ML-hybrid DFT (HSE06) gives Ti on Ta's site in Sr2CoTaO6 (space group Fm-3m) (remark: further charges may be stable) an acceptor ionization energy (0/1-) of 0.68 eV.

ML-r2SCAN with HSE06 band edges gives a Mo-site vacancy (VMo) in Ge2La6MoO21Pr3 (space group Cc, #9) (at the allowed chemical potentials that minimize its formation energy) (remark: further charges may be stable) a formation energy ΔEf with the Fermi level at the center of the bandgap of 5.23 eV.

ML-DFT (r2SCAN) predicts that Ca2N4SrW (space group P-4m2, #115) has a mean κ_lat at 300 K with no phonon–isotope scattering (r2SCAN phonon BTE) of 6.1 W/m-K.

ML-DFT (r2SCAN) predicts that a solid solution of lead in silver at a temperature of 600 K has a free energy change per solute atom on segregation from the bulk to grain boundaries of -0.30 eV.

ML-r2SCAN+rVV10 gives AlLiTe4Zn2 (space group I-42m, #121) (remark: without LO-TO splitting) a highest phonon wavenumber at q = 0 (without LO–TO splitting) of 371 cm^-1.

ML-DFT (r2SCAN) gives B6Be4Cr2La3 (space group P-1, #2) a resistivity ρ at 300 K of 93 μΩ·cm.

ML-r2SCAN with HSE06 band edges gives a substitutional C impurity at the N site (CN) in GaN (space group F-43m, #216) (at the allowed chemical potentials that minimize its formation energy) (remark: further charges may be stable) a formation energy ΔEf with the Fermi level at the center of the bandgap of 2.16 eV.

ML-DFT (r2SCAN) predicts that Ag and Ca on each other's sites in Ag5CaCu2In10 (space group Pm, #6) (charge: 0) has an E_f (close antisite pair) of 0.84 eV.

ML-DFT (r2SCAN) gives amorphous SiO2/HfO2 with an oxide layer of 75% Ra and 25% Sc (remark: a learned potential made the glass; this method failed a lab check; the HfO2 is largely crystalline) a gate threshold voltage shift of -0.915 V.

ML-DFT (r2SCAN) gives a (010)-oriented surface of BiCdO5V (space group Pna21, #33) an IP of 7.23 eV.

ML-DFT (r2SCAN) predicts that ZrV4Mn5 (space group P4/mmm) has an estimated electronic band gap of 0.00 eV.

ML-DFT (r2SCAN) gives a neutral N-site vacancy (VN) in Ca4N4Ta (space group P-1, #2) (in the nitrogen-rich limit) a formation enthalpy of 3.74 eV.